Learned estimates of DFT results for possibly hypothetical materials.

We ran ML-r2SCAN shifted to the HSE06 gap on HgCrSeO6 [C2/c] and found that its Abbe number is 10.1. We ran ML-r2SCAN+U shifted to the HSE06 gap on Mg4NiO5 [C2/m, monoclinic] and found that its Abbe number is 52.7. We ran ML-r2SCAN+U shifted to the HSE06 gap on PdSeO4 (palladium selenate) [Pmn21, orthorhombic] and found that its Abbe number is 13.0. When FrBi(SeO4)2 [R-3] is calculated with ML-r2SCAN shifted to the HSE06 gap, the Abbe number is 33.0. When KRbDyCl5 [Pnma] is calculated with ML-r2SCAN+rVV10 shifted to the HSE06 gap, the Abbe number is 44.9. We ran ML-r2SCAN+rVV10 shifted to the HSE06 gap on Cs3Er2Br9 [P63/mmc, hexagonal] and found that its Abbe number is 32.6. When AlAsO3 (aluminum arsenite) [C2/c, monoclinic] is calculated with ML-r2SCAN shifted to the HSE06 gap, the Abbe number is 37.5. We ran ML-r2SCAN shifted to the HSE06 gap on SmBe3Bi3P8O29 [P1, triclinic] and found that its Abbe number is 45.1. When BaRh2(As2O7)2 [P-1] is calculated with ML-r2SCAN shifted to the HSE06 gap, the Abbe number is 26.6. We ran ML-r2SCAN shifted to the HSE06 gap on RbSc(SeO3)2 [Pnma, orthorhombic] and found that its Abbe number is 38.4. We ran ML-r2SCAN shifted to the HSE06 gap on ZnZrF6 (zinc hexafluorozirconate) [Fm-3m, cubic] and found that its Abbe number is 80. We ran ML-r2SCAN shifted to the HSE06 gap on Ac3LaSb4O16 [I41/amd, tetragonal] and found that its Abbe number is 37.8. When RbCe2Cl4F3 [C222, orthorhombic] is calculated with ML-r2SCAN+U shifted to the HSE06 gap, the Abbe number is 63. We ran ML-r2SCAN+rVV10 shifted to the HSE06 gap on Rb3K3HgBr8 [R-3m] and found that its Abbe number is 26.6. We ran ML-r2SCAN shifted to the HSE06 gap on Nd4SiO8 [Pnma] and found that its Abbe number is 46.0. When KCdPO4 [Pnma, orthorhombic] is calculated with ML-r2SCAN shifted to the HSE06 gap, the Abbe number is 60.9. When KLa5C2F10 [P21/c] is calculated with ML-r2SCAN+rVV10 shifted to the HSE06 gap, the Abbe number is 11.1. We ran ML-r2SCAN+rVV10 shifted to the HSE06 gap on Sb8H24Cl2MgN4O8 [P-1, triclinic] and found that its Abbe number is 16.8. When TlMgF3 [Pm-3m] is calculated with ML-r2SCAN shifted to the HSE06 gap, the Abbe number is 34.2. We ran ML-r2SCAN shifted to the HSE06 gap on BaNiTa2O7 [Immm, orthorhombic] and found that its Abbe number is 28.3. We ran ML-r2SCAN shifted to the HSE06 gap on CaV2SiO8 [P-3, trigonal] and found that its Abbe number is 24.6. We ran ML-r2SCAN shifted to the HSE06 gap on ZnMnOS [P63mc, hexagonal] and found that its Abbe number is 12.8. When CsLaV2O7 [P4/mmm] is calculated with ML-r2SCAN shifted to the HSE06 gap, the Abbe number is 25.7. When RbLi2U3H6Br24 [I-4] is calculated with ML-r2SCAN+rVV10 shifted to the HSE06 gap, the Abbe number is 16.2.